Crystal & Space group & Case & Functional & Remark & Ionization potential [eV] \\
\hline
LaCuO$_2$ & P6$_3$/mmc & (10$\bar{1}$2) facet, from the bulk band edges & ML-HSE & - & 5.20 \\
NiMo$_2$O$_7$ & P2$_1$/c & (22$\bar{1}$) facet, from the bulk band edges & ML-r2SCAN+U & - & 8.57 \\
KNO$_3$ & R$\bar{3}$c & (01$\bar{1}$2) facet, from the bulk band edges & ML-r²SCAN & - & 6.17 \\
BiBa$_2$O$_2$(PO$_4$) & Cmcm & (110) facet, from the bulk band edges & ML-HSE & - & 5.22 \\
Sn$_{2}$Cd$_{2}$K$_{3}$Rb & P-4 & (0 0 1) slab, from the bulk band edges & ML-HSE & - & 2.06 \\
BaSi(NbO$_4$)$_2$ & C2/m & (100) facet, from the bulk band edges & ML-HSE & - & 9.64 \\
Y-211 (BaY$_2$CuO$_5$) & - & (011) facet, from the bulk band edges & ML-r²SCAN & - & 4.12 \\
Al$_4$SiGe$_3$O$_{14}$ & P2$_1$ & (100) facet, from the bulk band edges & ML-r²SCAN & - & 8.61 \\
Sr$_2$MgSi$_2$O$_7$ & P$\bar{4}$2$_1$m & (001) facet, from the bulk band edges & ML-r²SCAN & - & 3.34 \\
TiRuO$_4$ & P4/mmm & (111) facet, from the bulk band edges & ML-HSE & - & 6.83 \\
Sr$_2$MnO$_3$ & C2/c & (001) facet, from the bulk band edges & ML-HSE & - & 4.52 \\
Mg2SiSe4 & I-4 & (101) surface, from the bulk band edges & ML-HSE & - & 6.75 \\
V$_2$O$_9$ & C2/c & (11$\bar{1}$) facet, from the bulk band edges & ML-r2SCAN+rVV10 & - & 7.41 \\
InCuW$_2$O$_8$ & P$\bar{1}$ & (010) facet, from the bulk band edges & ML-HSE & - & 6.03 \\
CrGeF6 & P-1 & (10-1) surface, from the bulk band edges & ML-HSE & - & 7.14 \\
Bi2(SeS3)2(SeS4) & Pcca & (121) surface, from the bulk band edges & ML-HSE & - & 6.29 \\
InGaSe$_3$ & P3m1 & (11$\bar{2}$0) facet, from the bulk band edges & ML-HSE & - & 6.01 \\
Rb6ZnSe4 & R3 & (0001) surface, from the bulk band edges & ML-HSE & - & 3.27 \\
RbReO$_4$ & Pnma & (001) facet, from the bulk band edges & ML-HSE & - & 8.76 \\
Ce2N2S & P-3m1 & (01-11) surface, from the bulk band edges & ML-HSE & - & 5.46 \\
MgGa$_2$O$_4$ & P4$_1$22 & (001) facet, from the bulk band edges & ML-r²SCAN & - & 6.90 \\
HgZn$_2$S$_3$ & Fdd2 & (120) facet, from the bulk band edges & ML-HSE & - & 6.51 \\
Mo$_3$WN$_8$ & P6$_3$/mmc & (10$\bar{1}$2) facet, from the bulk band edges & ML-r²SCAN & - & 5.11 \\
C5H3NOS & P21/c & (100) surface, from the bulk band edges & ML-r²SCAN & - & 5.43 \\
C$_{14}$H$_{11}$ClN$_4$O$_2$S & P$\bar{1}$ & (112) facet, from the bulk band edges & ML-HSE & - & 6.14 \\
BiAuS$_2$ & C222 & (111) facet, from the bulk band edges & ML-r²SCAN & - & 5.38 \\
SmNbO$_4$ & P2/c & (010) facet, from the bulk band edges & ML-r²SCAN & 4f levels left out & 7.64 \\
C$_{10}$H$_{16}$O$_2$ & Cc & (101) facet, from the bulk band edges & ML-HSE & - & 6.32 \\
SrZn$_2$P$_2$ & P$\bar{3}$m1 & (10$\bar{1}$1) facet, from the bulk band edges & ML-HSE & - & 3.92 \\
CaS$_2$O$_7$ & P$\bar{1}$ & (010) facet, from the bulk band edges & ML-r²SCAN & - & 8.95 \\
NdSbO$_4$ & P2$_1$/c & (100) facet, from the bulk band edges & ML-r²SCAN & 4f levels left out & 5.86 \\
Ca$_2$CuWO$_6$ & P$\bar{1}$ & (100) facet, from the bulk band edges & ML-r²SCAN & - & 6.08 \\